| Crystal | Method | Remark | Result |
|---|---|---|---|
| amorphous Si60Bi40 oxide | ML-r²SCAN with HSE06's shift | a learned potential made the glass; this method failed a lab check | estimated Tauc band gap 4.3 eV |
| amorphous Zr0.7Ti0.3O2 on monolayer WSe2 | ML-r²SCAN with hybrid band edges | a learned potential made the glass; this method failed a lab check | conduction band offset (barrier for electrons) 0.5 eV |